Estimated by a model fitted to DFT

hafnon (HfSiO4), fluorine interstitial beside a tungsten atom occupying a silicon site; estimated HSE06; binding energy (positive if they attract) (between neutral defects) 3.66 eV
rutile SnO2, copper atom at an interstitial site beside a V_Sn vacancy; surrogate HSE06; binding energy, neutral complex from neutral partners 4.41 eV
wurtzite GaN, Cr_i(+4); estimated r2SCAN; hopping barrier for long-range diffusion 1.83 eV
sapphire (Al2O3), Cd on Al's site next to Y on Al's site; ML-predicted HSE06; E_B (neutral) 0.28 eV
ZrSiO4 (I41/amd), Se on O's site next to Y on Zr's site; ML-HSE06; pair binding energy at total charge +3 1.31 eV
wurtzite AlN, complex of oxygen in place of one nitrogen atom and zirconium replacing an aluminum atom; ML-HSE06; equilibrium binding energy at the valence band's top -0.6 eV
silicon, nearest-neighbor pair of Se in place of one Si atom and an O atom occupying a Si site; surrogate HSE06; binding energy (positive if they attract) (Fermi level at mid-gap) 2.44 eV
monoclinic HfO2, nearest-neighbor pair of Ti at a Hf site and Mo in place of one Hf atom; estimated HSE06; binding energy of the pair in charge state 0 0.04 eV
zinc-blende GaAs (F-43m), first-neighbour pair formed by one As atom in place of a host Ga atom and Li at an interstitial site; ML-predicted HSE06 (remark: shallow levels aren't counted); transition level for +3/+2 relative to the VBM 0.08 eV
4H-SiC (P63mc), Co atom at an interstitial site beside a V_Si vacancy; estimated HSE06; binding energy of the complex formed via v_Si(-2) + Co_i(+1) → v_Si–Co_i(-1) 4.02 eV
low quartz (SiO2), C on the Si site complexed with vanadium in an interstitial position; ML-predicted HSE06 hybrid DFT; pair binding energy (C_Si[0] + vanadium_i[1+] ⇌ (C_Si–vanadium_i)[1+], positive = bound) 1.3 eV
beta-Si3N4 (P63/m), sodium interstitial beside zirconium on the silicon site; ML-estimated HSE06 (remark: shallow levels aren't counted); -1/-3 ionization level above the VBM 5.7 eV
zinc-blende CdTe, single O atom replacing Te and the Cd vacancy side by side; estimated HSE06; binding energy (positive if they attract) (between neutral defects) 0.43 eV
rhombohedral LaAlO3, first-neighbour pair formed by the Ga-on-O substitution and Ta on the Al sublattice; surrogate HSE06 (remark: shallow levels aren't counted); +2/+1 level, VBM-referenced 2.69 eV
BeO (P63mc), Mo(i) carrying total charge 0, wurtzite; estimated r2SCAN; migration barrier 1.74 eV
crystalline InGaZnO4, with Ga and Zn ordered in rows, Ta at a site normally held by Zn immediately neighbouring Ti substituting for Ga; surrogate HSE06; binding energy (positive if they attract) (Ta_Zn(+2) + Ti_Ga(+1) → Ta_Zn–Ti_Ga(+3)) -0.48 eV